Learned estimates of DFT results for possibly hypothetical materials (not first-principles results).

Task: estimate the ML-r2SCAN+rVV10 result for a-Si0.53Ca0.25Al0.15B0.07O0.84N0.54 (remark: a learned potential made the glass).
Answer: energy of formation from the elements -2.3 eV atom⁻¹

Task: estimate the ML-r2SCAN+rVV10 result for a NaCl-type InTe(100)/chalcopyrite CuBS2(110) junction (remark: this method failed a lab check).
Answer: interfacial work of separation 0.3 J/m^2

Q: What does ML-HSE06 give for BaCaS2 (101) (I41/amd) (from the bulk band edges)?
A: The IP is 4.9 eV.

Q: What does ML-HSE06 give for Ge on As's site in B6As (R-3m) (remark: further charges may be stable)?
A: The (0/-1) acceptor level above the valence band is 0.7 eV.

Task: estimate the ML-r2SCAN+rVV10 result for Ba3Li3Pu3Bi4Se11S4 (Cmcm) (300 K).
Answer: isotopically pure lattice thermal conductivity 1.1 W m-1 K-1

Task: estimate the ML-r2SCAN on a learned potential's paths result for O vacancy migration in C9H12LiNO3 (P-1) (ion charge: -2, path: the easiest).
Answer: migration barrier E_m 1.2 eV

Task: estimate the ML-r2SCAN with HSE06's shift result for amorphous Si60Al34Mg6 oxide (remark: a learned potential made the glass; this method failed a lab check).
Answer: predicted Tauc band gap 6.4 eV

Task: estimate the ML-r²SCAN result for Rb4Tl2FeHgS6 (011) (P2/c).
Answer: IP 3.8 eV

Q: What does ML-r²SCAN give for Ba5NiAg (C2/c)?
A: The plasma energy ħω_p is 1.5 eV.

Task: estimate the ML-HSE06 + SOC result for GaAs/Ge0.90625Sn0.09375 on GaAs(001) (remark: this method failed a lab check).
Answer: hole barrier from GaAs into Ge0.90625Sn0.09375 -0.8 eV

Task: estimate the ML-r²SCAN result for Na2Sr3Ac2Al2H20 (Pmmn).
Answer: m_h 1.3 m0

Task: estimate the ML-r2SCAN+rVV10 result for a-(Al2O3)0.562(TiO2)0.25(TeO2)0.188 (remark: a learned potential made the glass).
Answer: elastic modulus 134 GPa

Task: estimate the ML-r2SCAN+rVV10 result for a cubic antiperovskite Sr3BiN(110)/rhombohedral InSe(0001) junction (remark: this method failed a lab check).
Answer: interfacial work of separation 0.5 J/m^2

Q: What does ML-r²SCAN give for AuLiS (Fddd)?
A: The E_form is -0.8 eV atom⁻¹.

Task: estimate the ML model of a dielectric-dependent hybrid + SOC result for the interface of PbTiO3 with KNbxSb1−xO3 (x = 0.5), (001) orientation, at the in-plane lattice constant of LaInO3 (remark: this method failed a lab check).
Answer: electron barrier from PbTiO3 into KNb0.5Sb0.5O3 0.4 eV

Q: What does ML-HSE06 give for Hf3C2 (Fddd)?
A: The predicted band gap is 0.0 eV.

Q: What does ML-r²SCAN give for Zr2TiO6 (P2/c)?
A: The bulk elastic modulus is 198 GPa.

Q: What does ML-r²SCAN give for ScCo4Zn8 (110) (I4/mmm)?
A: The specific surface energy is 1.6 J/m^2.

Task: estimate the ML model of a learned potential result for a-Ga0.56Sc0.44O0.75N0.5.
Answer: density 4.3 g/cm³

Task: estimate the ML-r2SCAN+U and HSE06 result for CoTaO4 (I41md).
Answer: ε(0) 27

Task: estimate the ML-r²SCAN result for Sr3In3TaSi2O14 (P-1).
Answer: ε(0) 16

Task: estimate the ML-r2SCAN with HSE06's shift result for a-(Al2O3)0.527(HfO2)0.351(ZrO2)0.122 (remark: a learned potential made the glass; this method failed a lab check).
Answer: predicted Tauc band gap 5.7 eV

Task: estimate the ML-r2SCAN+rVV10 result for C8H18BrLiN2O4 (Fdd2).
Answer: bulk elastic modulus 16 GPa

Q: What does ML-r2SCAN+rVV10 give for a tetragonal Sn(110)/cubic RuSi(110) junction (remark: this method failed a lab check)?
A: The interfacial work of separation is 2.3 J/m^2.

Q: What does ML-r2SCAN+rVV10 with HSE06 band edges give for an Os(0001) contact to WSi2N4 monolayer (remark: this method failed a lab check)?
A: The Schottky barrier height for electrons is 1.6 eV.

Task: estimate the ML-r²SCAN result for Pd2Cd3 (Immm).
Answer: bulk elastic modulus 109 GPa

Task: estimate the ML-r2SCAN+rVV10 result for a hexagonal Mg(0001)/orthorhombic BaZnOS(001) junction (remark: this method failed a lab check).
Answer: interfacial work of separation 0.6 J/m^2

Q: What does ML-r²SCAN give for Ac2NaAsO2 (P63/mmc)?
A: The E_form is -2.6 eV atom⁻¹.

Q: What does ML-HSE06 give for Ba3Ga3PaSi2O14 (P321)?
A: The high-frequency relative permittivity is 3.1.

Task: estimate the ML-r2SCAN+rVV10 result for a-Sr23Te77 (at.%) (remark: a learned potential made the glass).
Answer: energy of formation from the elements -0.5 eV atom⁻¹

Task: estimate the ML-r²SCAN result for the NbAl3/AlN(10-10) interface.
Answer: interface energy per unit area 2.3 J/m^2

Q: What does ML-r²SCAN give for La3ScO6 (Cmc21)?
A: The high-frequency relative permittivity is 4.1.